# Predictions of a model fitted to DFT

A neutral phosphorus-site vacancy in In2GaP3 in No. 119 (P-rich) was studied in ML-r2SCAN+rVV10, where its ΔEf equals 2.82 eV.

Within ML-DFT (r2SCAN), a neutral Cs vacancy in Cs4Li3CuSe2S2 in P-4m2 (Cs-rich) is found to have a ΔEf of 1.95 eV.

Within ML-DFT (r2SCAN), a neutral zirconium-site vacancy in ZrTa5C5 in No. 8 (Zr-rich) is found to have a ΔEf of 4.88 eV.

Within ML-r2SCAN+rVV10, a neutral tin-site vacancy in Ag2SnSe2Te in No. 36 (Sn-rich) is found to have a ΔEf of 2.00 eV.

A neutral niobium-site vacancy in Nb4Cr2Rh5 in No. 72 (Nb-rich) was studied in ML-DFT (r2SCAN), where its ΔEf equals 2.46 eV.

A neutral carbon-site vacancy in Pr5Th3C8 in No. 166 (C-rich) was studied in ML-DFT (r2SCAN), where its ΔEf equals 0.02 eV.

Within ML-DFT (r2SCAN), a neutral Se vacancy in Tl4Ag3AsSe8 in P1 (Se-rich) is found to have a ΔEf of 0.41 eV.

Within ML-DFT (LDA), a neutral antimony-site vacancy in Hf6Zn2InSbN2 in No. 88 (Sb-rich) is found to have a ΔEf of 3.32 eV.

Within ML-r2SCAN+rVV10, a neutral P vacancy in Ag4P2S7 in C2/c (P-rich) is found to have a ΔEf of 2.78 eV.

A neutral gallium-site vacancy in Ga2GeTe in No. 122 (Ga-rich) was studied in ML-r2SCAN+rVV10, where its ΔEf equals 2.07 eV.

A neutral boron-site vacancy in LaScTaB5 in No. 69 (B-rich) was studied in ML-DFT (r2SCAN), where its ΔEf equals 2.54 eV.

A neutral indium-site vacancy in SnIn2O4 in No. 14 (In-rich) was studied in ML-DFT (r2SCAN), where its ΔEf equals 3.77 eV.

A neutral Co vacancy in La4CoOS6 in P63mc (Co-rich) was studied in ML-DFT (r2SCAN), where its ΔEf equals 1.73 eV.

Within ML-r2SCAN+rVV10, a neutral sulfur-site vacancy in PuTeS in No. 164 (S-rich) is found to have a ΔEf of 2.78 eV.

Within ML-DFT (r2SCAN), a neutral Y vacancy in Y6Al2Bi in Immm (Y-rich) is found to have a ΔEf of 1.54 eV.

Within ML-DFT (PBEsol), a neutral nitrogen-site vacancy in Be7C2N2 in No. 115 (N-rich) is found to have a ΔEf of 5.43 eV.